Surrogate-model predictions

3C-SiC (F-43m, no. 216), vacancy-mediated vanadium diffusion on the carbon sublattice, q = -2 by estimated HSE06 -> migration barrier 4.37 eV